compound; space group; system; functional; remark; (-1/0) charge transition level above the VBM [eV]
CsRbTe (cesium rubidium telluride); P4/nmm; N atom occupying a Te lattice site; ML-HSE06; further charges may be stable; 2.64
PaFeO4 (protactinium iron oxide); I4_1/a; Fe self-interstitial; ML-r²SCAN with HSE06 band edges; further charges may be stable; 3.35